Estimates for ideal, clean interfaces

Calculations on Fm-3m ZrN(100) on Pm-3n V3Si(100) with estimated r2SCAN+rVV10 yield a work of separation of 3.58 J/m².
Calculations on YRh<sub>2</sub>(100) [Fd-3m]/BeSe(100) [F-43m] with estimated r2SCAN+rVV10 (remark: this method failed a lab check: work of separation) yield a work of separation of 2.46 J/m².
Calculations on NbGa<sub>3</sub>(001) [I4/mmm]/RbI(110) [Fm-3m] with estimated r2SCAN+rVV10 (remark: this method failed a lab check: work of separation) yield a work of separation of 0.42 J/m².
Calculations on ZnS(110) [F-43m]/SiC<sub>2</sub>N<sub>4</sub>(110) [Pn-3m] with estimated r2SCAN+rVV10 yield a work of separation of 0.36 J/m².
With estimated r2SCAN+rVV10, we obtain for NbGa<sub>3</sub>(101) [I4/mmm]/InI(010) [Cmcm] (remark: this method failed a lab check: work of separation) a work of separation of 0.94 J/m².
With estimated r2SCAN+rVV10, we obtain for W(110) [Im-3m]/HoRh(110) [Pm-3m] a work of separation of 3.72 J/m².
With estimated r2SCAN+rVV10, we obtain for Pmmn CuTe(001) on P63/mmc TaS2(0001) a work of separation of 0.34 J/m².
Calculations on Cmc21 SrBi2Ta2O9(100) on P4/nmm WO3(001) with estimated r2SCAN+rVV10 yield a work of separation of 1.05 J/m².
Calculations on MgAg(110) [Pm-3m]/LaLuO<sub>3</sub>(100) [Pnma] with estimated r2SCAN+rVV10 (remark: this method failed a lab check: work of separation) yield a work of separation of 1.38 J/m².
Calculations on Cu<sub>3</sub>Au(111) [Pm-3m]/CoSi(111) [P2<sub>1</sub>3] with estimated r2SCAN+rVV10 yield a work of separation of 2.95 J/m².
With estimated r2SCAN+rVV10, we obtain for Im-3m Fe(110) on P4/mmm TaRu(111) a work of separation of 4.4 J/m².
With estimated r2SCAN+rVV10, we obtain for GaSe(0001) [P6<sub>3</sub>/mmc]/FeSi(100) [P2<sub>1</sub>3] a work of separation of 0.82 J/m².
With estimated r2SCAN+rVV10, we obtain for Zr<sub>2</sub>Ni(110) [I4/mcm]/Nb<sub>6</sub>C<sub>5</sub>(11-1) [C2/m] a work of separation of 4.21 J/m².
Calculations on YZn(111) [Pm-3m]/YN(100) [Fm-3m] with estimated r2SCAN+rVV10 (remark: this method failed a lab check: work of separation) yield a work of separation of 1.68 J/m².
Calculations on P42/mnm GeO2(110) on Fd-3m ZnRh2O4(110) with estimated r2SCAN+rVV10 yield a work of separation of 1.93 J/m².
With estimated r2SCAN+rVV10, we obtain for HfH<sub>2</sub>(112) [I4/mmm]/SiO<sub>2</sub>(001) [P4<sub>1</sub>2<sub>1</sub>2] (remark: this method failed a lab check: work of separation) a work of separation of 2.36 J/m².
With estimated r2SCAN+rVV10, we obtain for Fm-3m Rh(111) on Fm-3m NbN(100) a work of separation of 3.72 J/m².
With estimated r2SCAN+rVV10, we obtain for MgPd(111) [Pm-3m]/Al(111) [Fm-3m] a work of separation of 3.06 J/m².
Calculations on CuTe(001) [Pmmn]/Co<sub>2</sub>B(101) [I4/mcm] with estimated r2SCAN+rVV10 yield a work of separation of 1.23 J/m².
With estimated r2SCAN+rVV10, we obtain for B<sub>13</sub>C<sub>2</sub>(01-12) [R-3m]/CoSi<sub>2</sub>(110) [Fm-3m] a work of separation of 4.13 J/m².
Calculations on MnPd(110) [P4/mmm]/HgF<sub>2</sub>(110) [Fm-3m] with estimated r2SCAN+rVV10 (remark: this method failed a lab check: work of separation) yield a work of separation of 2.55 J/m².
Calculations on P63/mmc Zn(0001) on P212121 BeO2H2(001) with estimated r2SCAN+rVV10 (remark: this method failed a lab check: work of separation) yield a work of separation of 0.31 J/m².
Calculations on V<sub>2</sub>C(110) [Pbcn]/Mo<sub>3</sub>Ga(100) [Pm-3n] with estimated r2SCAN+rVV10 yield a work of separation of 5.16 J/m².
Calculations on LaPd<sub>3</sub>(111) [Pm-3m]/Ti<sub>3</sub>AlN(111) [Pm-3m] with estimated r2SCAN+rVV10 yield a work of separation of 3.26 J/m².
With estimated r2SCAN+rVV10, we obtain for PdGa(111) [P2<sub>1</sub>3]/YPO<sub>4</sub>(100) [I4<sub>1</sub>/amd] (remark: this method failed a lab check: work of separation) a work of separation of 0.68 J/m².
Calculations on YbHg(110) [Pm-3m]/Cu<sub>3</sub>Ge(001) [Pmmn] with estimated r2SCAN+rVV10 yield a work of separation of 2.29 J/m².
Calculations on CaAg(001) [Cmcm]/PrB<sub>6</sub>(111) [Pm-3m] with estimated r2SCAN+rVV10 yield a work of separation of 1.4 J/m².
Calculations on Nb<sub>3</sub>Al<sub>2</sub>C(110) [P4<sub>1</sub>32]/ScPt(110) [Pm-3m] with estimated r2SCAN+rVV10 yield a work of separation of 3.17 J/m².
With estimated r2SCAN+rVV10, we obtain for BaCO<sub>3</sub>(101) [Pnma]/La<sub>2</sub>Sn<sub>2</sub>O<sub>7</sub>(100) [Fd-3m] a work of separation of 1.16 J/m².
Calculations on Mo<sub>2</sub>GaC(0001) [P6<sub>3</sub>/mmc]/LaSF(101) [P4/nmm] with estimated r2SCAN+rVV10 (remark: this method failed a lab check: work of separation) yield a work of separation of 2.03 J/m².
With estimated r2SCAN+rVV10, we obtain for YSF(0001) [P6<sub>3</sub>/mmc]/K<sub>2</sub>SnCl<sub>6</sub>(111) [Fm-3m] a work of separation of 0.37 J/m².
Calculations on Sr<sub>4</sub>As<sub>2</sub>O(001) [I4/mmm]/Rb<sub>2</sub>Se(110) [Fm-3m] with estimated r2SCAN+rVV10 yield a work of separation of 0.48 J/m².